SrSe(100) on BeO(10-10) was studied in ML-r2SCAN+rVV10 with HSE06 band edges, where its ΔEv (SrSe relative to BeO) equals 3.14 eV.

Within ML-r2SCAN+rVV10 with HSE06 band edges, Cu2HgGeS4(110) on YOF(01-12), coincidence cell 2 is found to have a ΔEv (Cu2HgGeS4 relative to YOF) of 2.55 eV.

Fd-3m Ag2MoO4(110) on R-3c InF3(01-12) was studied in ML-r2SCAN+rVV10 with HSE06 band edges, where its ΔEv (Ag2MoO4 relative to InF3) equals 3.92 eV.

Within ML-r2SCAN+rVV10 with HSE06 band edges, GeS(100) on InP(111)A, coincidence cell 3 is found to have a ΔEv (GeS relative to InP) of -0.08 eV.

Within ML-r2SCAN+rVV10 with HSE06 band edges, P4/nmm PrSF(001) on P21/m ZrSe3(001) (remark: 4f levels left out) is found to have a ΔEv (PrSF relative to ZrSe3) of -0.94 eV.

R3m InSe(0001) on R-3m LaCuO2(01-12) was studied in ML-r2SCAN+rVV10 with HSE06 band edges, where its ΔEv (InSe relative to LaCuO2) equals -0.11 eV.

Within ML-r2SCAN+rVV10 with HSE06 band edges, Fm-3m NaBr(100) on I-42d CuInS2(110) is found to have a ΔEv (NaBr relative to CuInS2) of -2.15 eV.

Within ML-r2SCAN+rVV10 with HSE06 band edges, CaWO4(001) on CuGaSe2(110), coincidence cell 2 is found to have a ΔEv (CaWO4 relative to CuGaSe2) of -3.62 eV.